Machine-learning estimates for possibly hypothetical materials (not first-principles results).

Formula  Space group  Functional  Remark  Result
Ru2Si/β-Ga2O3(001) Schottky junction  -  ML-r2SCAN with HSE06 band edges  this method failed a lab check  n-type SBH 0.60 eV
hexagonal Fe3Hf  No. 194  ML-DFT-r2SCAN  without LO-TO splitting  ω_max(Γ) 326 cm⁻¹